Estimated by a model fitted to DFT

{"compound": "WC-type NTa", "space_group": "P-6m2", "system": "vacancy-assisted diffusion of substitutional Ca on N sites", "method": "estimated r2SCAN", "migration barrier [eV]": 4.41}